Within ML-r²SCAN+rVV10, Ti0.58Al0.42Ox glass (remark: a learned potential made the glass) is found to have an E_form of -3.26 eV/atom. Ge–B–Te–Se glass (38 at.% Ge, 5 at.% B, 32 at.% Te and 25 at.% Se) was studied in ML-r²SCAN+rVV10 (remark: a learned potential made the glass), where its E_form equals -0.05 eV/atom.